formula	space group	method	magnetic moment per atom [μB per atom]
monoclinic Ge₂Te₂Se	P2₁/m	ML-r²SCAN	0.000